Estimates for ideal, clean interfaces

## AgMg(110) on a Ta-ended TaN(10−12) (tungsten carbide structure) substrate
surrogate r2SCAN+rVV10 results
remark: this method has passed no lab check, and failed one on pairs that react
work of separation: 2.61 J/m²

## tetragonal MoSi2(001)/hexagonal PdTe(10-10) interface
surrogate r2SCAN+rVV10 results
work of separation: 1.71 J/m²